ML-r2SCAN with HSE06's shift predicts that melt-quenched amorphous PO$_x$N$_y$ (N/(N+O) = 0.76) (remark: a learned potential made the glass; this method failed a lab check) has an estimated E$_{Tauc}$ of 5.19 eV.